These calculated values have been blurred a little, so none is exact

crystal & system & functional & remark & acceptor ionization energy (0/-1) [eV] \\
\hline
monoclinic hafnium(IV) oxide & Al$_{\mathrm{Hf}}$-Li$_{\mathrm{i}}$ pair & approximate HSE06 hybrid DFT & some electrons of Al_Hf–Li_i(-1) may be the host's own & 5.64 \\